Predictions of a model fitted to DFT for materials that may not exist (not simulated directly).

a-Si₁₈.₄B₈.₉Ti₄.₃Al₃.₉O₆₄.₅ by ML-r²SCAN with HSE06's shift (remark: a learned potential made the glass; this method failed a lab check) → predicted Tauc bandgap E_g 4.81 eV
SiO₂/HfO₂ (amorphous, oxide dipole layer with Tm/Sm = 50/50) by ML-r2SCAN meta-GGA (remark: a learned potential made the glass; this method failed a lab check; the HfO2 is largely crystalline) → ΔV_T -0.378 V
trisodium arsenide (Na₃As) in P6₃/mmc by ML-r²SCAN+rVV10 (remark: without LO-TO splitting) → maximum zone-center phonon frequency (no LO-TO splitting) 211 cm⁻¹
W₅PtC₄ in P-6m2, (11-24) surface plane by ML-RPBE → DFT (RPBE) adsorption energy for H* -0.83 eV
PrZr₂Nb₉Al₆C₆ in P-4m2 by ML-r2SCAN meta-GGA → modulus of rigidity (G) 105 GPa
Cs₂SiO₂F₂ in Pnma by ML-r²SCAN+U → predicted bandgap energy 5.19 eV
Zr₄Mn₃₄Fe₆Ni₅Rh in Pm by ML-r²SCAN, from the Fermi surface → ⟨ħω_p⟩ 1.29 eV
YMnHg₂H₆S₂O₁₄ in P-1 by ML-r²SCAN+U and HSE06 → static ε_r 8.8